Rough figures, taken from calculations and perturbed at random

{"compound": "HfO2", "space_group": "Pca21", "system": "Ti on the Hf sublattice next to an empty Hf lattice site", "method": "approximate HSE06", "remark": "Ti_Hf–v_Hf(-4) may not be converged; Ti_Hf–v_Hf(-5) may not be converged; Ti_Hf–v_Hf can rearrange into a lower defect", "depth of the -4/-5 level below the CBM [eV]": 1.7}